Machine-learning estimates, not calculations

At the estimated r2SCAN+rVV10 level, monoclinic ZnWO$_{4}$(110) on tetragonal Cs$_{2}$HgO$_{2}$(001) shows a work of separation per unit area of 0.51 J/m². According to estimated r2SCAN+rVV10, P-6m2 ZrTe(11-20) on I41/a CaWO4(101) (remark: this method failed a lab check: work of separation) has a work of separation per unit area of 0.67 J/m². According to estimated r2SCAN+rVV10, Ce(111) deposited on MnP-structured PdSi(011) (remark: this method has passed no lab check, and failed one on pairs that react) has an interface separation energy of 3.17 J/m². At the estimated r2SCAN+rVV10 level, Fm-3m RbF(100) on I4/mcm TlInSe2(110) shows a work of separation per unit area of 0.24 J/m². According to estimated r2SCAN+rVV10, orthorhombic CuTe(001) on orthorhombic Pd$_{7}$Se$_{4}$(010) has a work of separation per unit area of 0.98 J/m². According to estimated r2SCAN+rVV10, Fdd2 Y3Ge5(011) on P63mc InN(10-10) (remark: this method failed a lab check: work of separation) has a work of separation per unit area of 1.98 J/m². At the estimated r2SCAN+rVV10 level, bcc W(110) on spinel ZnRh$_{2}$O$_{4}$(111) (remark: this method failed a lab check: work of separation) shows a work of separation per unit area of 3.06 J/m². According to estimated r2SCAN+rVV10, cubic VN(100) on AlB2-type ThNi$_{2}$(10$\bar{1}$1) has a work of separation per unit area of 2.27 J/m².